ML-DFT-HSE06 predicts that tetragonal HfRhRu<sub>2</sub> [P4/mmm] has an estimated E<sub>g</sub> of 0.0 eV. ML-HSE06 with spin–orbit coupling gives the In<sub>0.125</sub>Ga<sub>0.875</sub>As<sub>0.1875</sub>Sb<sub>0.8125</sub>–In<sub>0.125</sub>Al<sub>0.875</sub>As<sub>0.5</sub>Sb<sub>0.5</sub> heterointerface on a (001) InP substrate (remark: this method failed a lab check) a valence-band offset (first layer minus the second layer) of 0.7 eV. ML-r2SCAN+rVV10 with HSE06 band edges gives H in an interstitial position (H<sub>i</sub>) in orthorhombic CuSbSe<sub>2</sub> (copper antimony diselenide) [Pnma] (in the growth that favours it most) (remark: further charges may be stable) a formation energy (E<sub>F</sub> = E<sub>g</sub>/2) of 1.6 eV. ML-DFT-r2SCAN gives the (0001) surface plane of trigonal W<sub>2</sub>RhB<sub>2</sub> [P-31c] a work function Φ of 4.7 eV. an ML model of a learned potential gives silicon aluminum yttrium oxide glass (Al/(Si+Al+Y) = 0.31, Y/(Si+Al+Y) = 0.18) a density of 2.9 g cm⁻³. ML-r2SCAN+rVV10 gives Ag2AlSbSe4 [P1] a r2SCAN-BTE orientationally averaged lattice thermal conductivity at 300 K in the isotopically pure limit of 0.4 W/(m K). ML-DFT-r2SCAN gives a-HfO<sub>2</sub> with a BaCu metal gate, with 4.5 interfacial O atoms per nm² (remark: a learned potential made the glass) an unrelaxed work of adhesion of 2.6 J m⁻². ML-r2SCAN+rVV10 gives triclinic KNa<sub>3</sub>H<sub>3</sub>Cl [P1] a rigidity modulus of 12 GPa. ML-r2SCAN+rVV10 gives silicon boron germanium lanthanum oxide glass (B/(Si+B+Ge+La) = 0.14, Ge/(Si+B+Ge+La) = 0.14, La/(Si+B+Ge+La) = 0.08) (remark: a learned potential made the glass) a ΔE<sub>f</sub> of -2.8 eV per atom. ML-r2SCAN+rVV10 with HSE06 band edges predicts that an Au vacancy (V<sub>Au</sub>) in monoclinic RbKAuBi [P2<sub>1</sub>/m] (remark: further charges may be stable) has a trap level E<sub>t</sub> − E<sub>v</sub> (+/0) of 0.5 eV. ML-DFT-r2SCAN predicts that AuSiNS [P21] has an electronic part of the relative permittivity (ε<sub>el</sub>) of 6.1. ML-HSE06 with spin–orbit coupling gives the GaP<sub>0.25</sub>As<sub>0.75</sub>–Ga<sub>0.875</sub>Al<sub>0.125</sub>As heterointerface on a (001) InP substrate (remark: this method failed a lab check) a valence-band offset (first layer minus the second layer) of 0.0 eV. ML-DFT-r2SCAN gives orthorhombic Ta<sub>8</sub>Tl<sub>9</sub>S<sub>14</sub> [Pnna] an electrical resistivity at 300 K of 139 μΩ-cm. ML-DFT-r2SCAN gives tetragonal Ca<sub>2</sub>Pt<sub>3</sub>ZnAl<sub>4</sub> [P-4m2] an enthalpy of formation of -0.9 eV per atom. ML-r2SCANh gives orthorhombic Ca(Te<sub>3</sub>)<sub>2</sub> [Fddd] an estimated E<sub>g</sub> of 0.1 eV. ML-DFT-r2SCAN predicts that rhombohedral Ca<sub>2</sub>NdTi<sub>8</sub>Al<sub>6</sub>Cu<sub>4</sub> [R3] (remark: 4f levels left out) has an estimated E<sub>g</sub> of 0.0 eV. ML-r2SCAN+rVV10 gives monolayer HfSe<sub>2</sub> on a Cu(111) electrode a rigid work of separation of 0.9 J m⁻². ML-DFT-r2SCAN predicts that monoclinic V<sub>2</sub>NiGe<sub>9</sub>Rh<sub>2</sub> [C2/c] has a bulk modulus B<sub>0</sub> of 124 GPa. ML-DFT-r2SCAN gives monoclinic Cs<sub>2</sub>Mg<sub>3</sub>Br<sub>7</sub>Cl [C2/m] a r2SCAN high-frequency relative permittivity of 3.0. ML-GW (G0W0@r2SCAN) predicts that monoclinic Cs<sub>3</sub>Rb<sub>3</sub>BrCl<sub>5</sub> [C2/m] has an estimated E<sub>g</sub> of 7.6 eV. ML-r2SCAN+rVV10 with HSE06 band edges gives monolayer MoS<sub>2</sub> on an AuAl<sub>2</sub>(111) electrode (remark: this method failed a lab check) an n-type Schottky barrier height of 0.5 eV. ML-r2SCAN+rVV10 predicts that indium silicon tin oxide glass (In<sub>0.83</sub>Si<sub>0.08</sub>Sn<sub>0.09</sub>O<sub>1.585</sub>) (remark: a learned potential made the glass) has a density of 6.5 g cm⁻³. ML-DFT-r2SCAN predicts that the (110) surface of Ag3Rh(VO4)2 [C2/m] (from the bulk band edges) has an ionization potential of 6.1 eV. ML-DFT-PBEsol predicts that monoclinic K<sub>5</sub>S<sub>4</sub> [C2/m] has a rigidity modulus of 9 GPa. ML-r2SCAN+D3 gives amorphous As23Ge27Se42Te8 (remark: a learned potential made the glass) a formation energy E<sub>f</sub> of -0.1 eV per atom. ML-HSE06 with spin–orbit coupling gives the In<sub>0.875</sub>Al<sub>0.125</sub>As<sub>0.25</sub>P<sub>0.75</sub>–Ga<sub>0.25</sub>In<sub>0.75</sub>As heterointerface on a (001) InP substrate (remark: this method failed a lab check) a valence-band offset (first layer minus the second layer) of -0.4 eV. ML-DFT-r2SCAN gives ZrBON glass (25.6 at.% Zr, 14.4 at.% B, 34.8 at.% O and 25.2 at.% N) (remark: a learned potential made the glass) a total dielectric constant (electronic + ionic) of 21. ML-r2SCAN with HSE06 band edges predicts that ZrIr2 on ZnS(110) (remark: this method failed a lab check) has an n-type Schottky barrier height of 1.1 eV. ML-r2SCAN+rVV10 with HSE06 band edges predicts that a Zn-for-Al substitution (Zn<sub>Al</sub>) in tetragonal CuHg<sub>2</sub>AlSe<sub>4</sub> [I-4] (in the growth that favours it most) (remark: further charges may be stable) has a formation energy (E<sub>F</sub> = E<sub>g</sub>/2) of 0.4 eV. ML-HSE06 with spin–orbit coupling predicts that the MgTe<sub>0.9375</sub>S<sub>0.0625</sub>–AlSb heterointerface on a (001) Zn<sub>0.1875</sub>Mg<sub>0.8125</sub>Te substrate (remark: this method failed a lab check) has a valence-band offset (first layer minus the second layer) of -1.3 eV. ML-r2SCAN+rVV10 with HSE06 band edges predicts that the PtCoO<sub>2</sub>(0001) [R-3m]/LaRhO<sub>3</sub>(110) [Pnma] interface (remark: this method failed a lab check) has an n-type Schottky barrier height of 1.1 eV. ML-r2SCAN+rVV10 with HSE06 band edges gives a film of GaN(110) [F-43m] on WSe<sub>2</sub>(0001) [P6<sub>3</sub>/mmc] a valence-band offset (film minus the substrate) of -1.3 eV.